ML-r2SCAN gives Zr6FeAl2 on In2AsP(001) an interface energy of -0.83 J/m². ML-r2SCAN predicts that ZrSi$_{2}$/AlSb(001) has an interface energy of 0.56 J/m². ML-r2SCAN gives TiSb$_{2}$/InGaP$_{2}$(110) an interface energy of 0.81 J/m². ML-r2SCAN gives WRh3 on F-terminated diamond(111) an interface energy of -2.93 J/m². ML-r2SCAN predicts that YZn/AlGaSb$_{2}$(110) has an interface energy of -0.65 J/m². ML-r2SCAN predicts that VP/ZnO(10$\bar{1}$0) has an interface energy of 1.10 J/m². ML-r2SCAN predicts that ZrC on AlSb(001) has an interface energy of 0.87 J/m². ML-r2SCAN predicts that AuCu$_{3}$/Si(001), with segregated Au has an interface energy of 0.72 J/m².